These calculated values have been blurred a little, so none is exact

| Crystal | Symmetry | System | Functional | Remark | Binding energy of the complex for Fermi level at the host's own trapped hole's level (energy cost of separating the pair) [eV] |
|---|---|---|---|---|---|
| HfO2 | Pca21 | Al on Hf's site next to La on Hf's site | approximate DFT-HSE06 | the host may rearrange around Al_Hf–La_Hf(+1); the host may rearrange around Al_Hf(+1); the host may rearrange around La_Hf(+2) | 1.53 |